Note: every value here is a machine-learned estimate of the named method's result; none was calculated or measured. Some random noise has been added.

The ML-predicted HSE value of the binding energy E<sub>b</sub> (neutral defects, energy released on pairing) for the Mo-W pair (Mo<sub>i</sub>–W<sub>Ge</sub>) in Ge is 2.56 eV.
If ML-predicted HSE is used for a defect pair of a substitutional bromine atom and a substitutional niobium atom (BrGe–NbGe) in germanium, the resulting binding energy of the complex (energy released on pairing) for neutral pair from neutral constituents is about 1.9 eV.
Here the binding energy (positive if they attract) (between neutral defects) for an iron–lithium defect pair (Fe<sub>Ge</sub>–Li<sub>Ge</sub>) in diamond-cubic Ge is given by ML-predicted HSE as 1.4 eV.
Evaluating the binding energy (neutral pair from neutral constituents, energy cost of separating the pair) for Ru on Si's site next to interstitial Na in diamond cubic Si (Fd-3m) with ML-predicted HSE gives 1.4 eV.
Evaluating the binding energy for neutral defects (positive if bound) for a complex of a B-on-Ge substitution and Sc in an interstitial position in zincblende SiGe (F-43m, no. 216, chemically ordered alloy) with ML-predicted HSE gives 1.52 eV.
Going by ML-predicted HSE, the E$_{b}$ for neutral pair from neutral constituents (isolated defects minus complex) for the Zn interstitial neighboring the B interstitial (Zn$_{\mathrm{i}}$–B$_{\mathrm{i}}$) in Ge (germanium) should be about 2.08 eV.
For reference, the ML-predicted HSE interstitial trapping energy for the H interstitial bound to the vacancy-dopant cluster B2V in Si (remark: all defects neutral) is 2.9 eV.
The ML-predicted HSE functional places the binding energy of the complex (neutral pair from neutral constituents, > 0 is attractive) for carbon on the germanium site adjacent to cadmium on the germanium site in zinc-blende Si0.5Ge0.5 (an ordered alloy) at 0.4 eV.
